ScFeO₃ in Pnma, #62, Oᵢ center, defect formation energy minimized over growth conditions by ML-r2SCAN with HSE06 band edges (remark: further charges may be stable) → defect formation energy with EF halfway between the VBM and CBM 2.98 eV